These calculated values have been blurred a little, so none is exact

{"compound": "monoclinic HfO2", "space_group": "P21/c", "system": "Sc on Hf's site next to interstitial H", "method": "approximate HSE06", "E_bind (neutral defects, isolated defects minus complex) [eV]": 5.89}